Machine-learning estimates, not calculations

hafnon, HfSiO4, nearest-neighbour pair of the As_O substitutional defect and one Al atom in place of a host Si atom; ML-estimated HSE06 (remark: shallow levels aren't counted); E(0/-1) − E_VBM: 3.29 eV
polar orthorhombic HfO2, interstitial Ru atoms carrying total charge +2; ML-predicted r2SCAN; rate-limiting migration barrier: 3.11 eV
sinoite (Si2N2O), copper replacing a silicon atom next to an extra, interstitial nickel atom; ML-HSE06; binding energy (positive if they attract) (Cu_Si(-1) + Ni_i(+1) → Cu_Si–Ni_i(0)): 2.32 eV
β-Ga2O3, Co_i defect and an extra Ga atom between lattice sites side by side; ML-estimated HSE06; binding energy of the pair in charge state 0: 0.18 eV